# Output of a DFT surrogate for real and hypothetical materials

We ran ML-DFT (r2SCAN) on ZnCd3 in P422 and found that its bulk resistivity at room temperature is 11.1 micro-ohm cm.

We ran ML-DFT (r2SCAN) on LaNiAl2 intermetallic in Cmcm and found that its bulk resistivity at room temperature is 35.7 micro-ohm cm.

When SrPdGa intermetallic in P42/m is calculated with ML-DFT (r2SCAN), the bulk resistivity at room temperature is 49 micro-ohm cm.

When Nb4MoS8 (niobium molybdenum sulfide) in P63/mmc is calculated with ML-PBEsol with spin–orbit coupling, the bulk resistivity at room temperature is 95 micro-ohm cm.

We ran ML-DFT (r2SCAN) on ZrTaN (zirconium tantalum nitride) in P4/nmm and found that its bulk resistivity at room temperature is 21.9 micro-ohm cm.

When TaCo2 intermetallic in P6422 is calculated with ML-DFT (r2SCAN), the bulk resistivity at room temperature is 77 micro-ohm cm.

We ran ML-DFT (PBEsol) on BaCa6CrCuSc in P1 and found that its bulk resistivity at room temperature is 82 micro-ohm cm.

We ran ML-DFT (r2SCAN) on Er5P2Te2 in Cmce and found that its bulk resistivity at room temperature is 113 micro-ohm cm.

When Nb5V5Ge8 in Pmmn is calculated with ML-DFT (r2SCAN), the bulk resistivity at room temperature is 101 micro-ohm cm.

We ran ML-DFT (PBEsol) on CrIr3 intermetallic in Pm-3m and found that its bulk resistivity at room temperature is 8.5 micro-ohm cm.

We ran ML-DFT (r2SCAN) on C4Sn3Ti8 in C2/m and found that its bulk resistivity at room temperature is 35.2 micro-ohm cm.

We ran ML-DFT (r2SCAN) on Ni2SeTaTe in Pnma and found that its bulk resistivity at room temperature is 75 micro-ohm cm.